# Properties predicted by machine learning for real and hypothetical materials (not calculations)

[ML-r2SCAN+rVV10] tetragonal MoSi₂(110) grown on trigonal SiO₂(011̄1) (remark: this method failed a lab check): interfacial work of separation = 1.45 J/m2
[ML-r2SCAN meta-GGA] cubic La₂Y₂Rh₃ [I2₁3]: plasma energy ħω_p = 2.20 eV
[ML-r2SCAN with hybrid band edges] InAs covered by amorphous Zr₀.₉Ta₀.₁O₂.₀₅ (remark: a learned potential made the glass; this method failed a lab check): CBO (insulator relative to the semiconductor) = 2.84 eV
[ML-HSE06 hybrid DFT] monoclinic La₄RhBr₅ [C2/m]: estimated energy band gap = 0.00 eV
[ML-r2SCAN meta-GGA] triclinic FeIr₆Mg₃ [P1]: enthalpy of formation = -0.29 eV/atom
[ML-r2SCAN meta-GGA] Sc3Ta3PoO15 [Cm], (22-1) surface: ionisation energy = 6.94 eV
[ML-r2SCAN meta-GGA] YTiSbO6 [R-3m]: estimated energy band gap = 3.38 eV
[ML-r2SCAN+rVV10 with HSE06 band edges] cubic Li₃NbS₄ [P4̄3m], Nb on the Li site, in the growth that favours it most (remark: further charges may be stable): defect formation enthalpy with the Fermi energy at midgap = 2.82 eV
[ML-r2SCAN+rVV10 with HSE06 band edges] Au(001)/AlF₃(101̄0) interface: Schottky barrier height for electrons = 2.76 eV
[ML-r2SCAN meta-GGA] orthorhombic Ba₂In₂Ga₅Ni₇ [Ibam]: rigidity modulus = 28.7 GPa
[ML-HSE06 hybrid DFT] triclinic SnGeSiS₆ [P1̄]: estimated energy band gap = 2.75 eV
[ML-r2SCAN meta-GGA] (001)-oriented monoclinic Sr₂(O₂)F₂ surface [C2/m]: ionisation energy = 5.02 eV
[ML-r2SCAN meta-GGA] (112̄0)-oriented hexagonal YHf₄Sc₆N₁₀ surface [P6₃mc]: surface formation energy = 2.06 J/m2
[ML-r2SCAN+rVV10] monolayer SnSe on Ag(100): energy per unit area to separate the interface into unrelaxed slabs = 0.89 J/m2
[ML-r2SCAN+rVV10] triclinic Ag₂CdSnSe₂S₂ [P1]: bulk modulus = 52 GPa
[ML-r2SCAN meta-GGA] a-Si₀.₉₂Al₀.₀₈O₁.₂₁₅N₀.₄₉₆ (remark: a learned potential made the glass): ΔEf = -2.28 eV/atom
[ML-r2SCAN+rVV10, from the Fermi surface] ZrCrSi2 [Immm]: average plasma frequency ωp = 1.90 eV
[an ML model of the study of a defect (r2SCAN, against HSE06's band edges)] tetragonal Ag₂BeSiS₄ [I4̄], Ga in an interstitial position (remark: further charges may be stable): E_f(defect) at EF = (EV + EC)/2 for the most favorable chemical potentials = 3.66 eV
[ML-r2SCAN+U] tetragonal MoNbF₆ [I4/mmm]: enthalpy of formation = -2.90 eV/atom
[ML-r2SCAN meta-GGA] tetragonal SmPt₂Ge₂ [P4/nmm] (remark: 4f levels left out): estimated energy band gap = 0.00 eV
[ML-r2SCAN+rVV10] triclinic CsKCa₂Sb₂ [P1̄]: estimated energy band gap = 1.88 eV
[ML-r2SCAN meta-GGA] cubic Ag₃BiO₄ [P4̄3n]: plasma energy ħω_p = 2.03 eV
[ML-r2SCAN meta-GGA] Ir6Ge2B [P-62m], (10-10) surface: surface formation energy = 1.83 J/m2
[ML-HSE06 hybrid DFT] orthorhombic CaMg₂Cd₄Sn₃Te₁₀ [Cmmm]: estimated energy band gap = 0.60 eV